# Properties predicted by machine learning for known or invented materials (not simulated directly)

ScMgZrIr (space group F-43m, no. 216), neutral point defect V_Mg, Mg-rich limit by ML-r2SCAN → formation energy 0.34 eV
PbHfO₃/Sr₀.₅Pb₀.₅ZrO₃ heterojunction, (001) orientation, at the in-plane lattice constant of Sr₀.₅Ca₀.₅HfO₃ by an ML model of a dielectric-dependent hybrid with spin–orbit coupling (remark: this method failed a lab check) → hole barrier from the first layer into the second -0.11 eV
Dy3HgCrS7 (space group P63) by ML-r2SCAN → bulk modulus 65 GPa
RbKTl₂I₄ (space group P2/m, no. 10) by ML-r2SCAN+rVV10 → hole mass 1.41 m_e
cubic Fe(110)/monoclinic MgMoO₄(110) by ML-r2SCAN+rVV10 with HSE06 band edges (remark: this method failed a lab check) → electron barrier 1.03 eV
NiZnGe (space group F-43m), (110) surface by ML-r2SCAN → surface energy 1.21 J/m²
ZnS₀.₅₆₂₅Te₀.₄₃₇₅/Ge heterojunction, (110) orientation, at the in-plane lattice constant of GaP by ML-HSE06 with spin–orbit coupling (remark: this method failed a lab check) → hole barrier from the first layer into the second -1.16 eV
CoCuWAu (space group P4/mmm, no. 123) by ML-r2SCAN → estimated band gap 0.00 eV